Estimates for ideal, clean interfaces

| Formula | Method | Separation work [J m⁻²] |
|---|---|---|
| TaGe$_{2}$(0001)/SrMg(100) interface | ML-estimated r2SCAN+rVV10 | 2 |
| Fd-3m Ge(100) on Pnma YCuS2(100) | ML-estimated r2SCAN+rVV10 | 0.9 |